To the reader: each result here is what a machine-learned model estimates the named functional would give, not a calculation or measurement. Some random noise has been added.

ML-predicted HSE06 binding energy Eb (neutral defects, positive if bound) for Bi on Al's site next to interstitial Pd in wurtzite AlN (P63mc): about 0.65 eV.
The ML-predicted HSE06 number for the pairwise binding energy of palladium substituting for W in the first coordination shell of one copper atom adsorbed on the sheet in single-layer WSe₂ (remark: all defects neutral) is 2.20 eV.
Evaluating the binding energy (positive if they attract) (between neutral defects) for a complex of a zirconium interstitial and a manganese interstitial in alpha-Al<sub>2</sub>O<sub>3</sub> with ML-predicted HSE06 gives about 0.1 eV.
The association energy for neutral defects (energy released on pairing) that ML-predicted HSE06 assigns to Co on Ge's site next to interstitial Hf in alpha-quartz GeO2 (P3121) is 5.4 eV.
In the case of the complex formed by a Ti self-interstitial and a C interstitial (Ti_i–C_i) in anatase (titanium dioxide), the binding energy (positive if they attract) (between neutral defects) from ML-predicted HSE06 is 2.6 eV.
The ML-predicted HSE06 number for the binding energy (positive if they attract) (between neutral defects) of Si on O's site next to interstitial H in HfO2 (Pca21) is 2.87 eV.
What does ML-predicted HSE06 give for the E_bind for neutral pair from neutral constituents (positive if bound) of a Zr interstitial complexed with a B interstitial in zinc-blende GaSb? about 1.95 eV.
ML-predicted HSE06 | the Mo-Na pair (Mo_i–Na_i) in C-type Y2O3 | complex binding energy (neutral defects, energy released on pairing) | about 0.85 eV
The binding energy Eb (neutral pair from neutral constituents, positive if bound) for an As–Mo defect pair (As_S–Mo_Zn) in zinc-blende ZnS (F-43m, cubic), according to ML-predicted HSE06, is 4.1 eV.
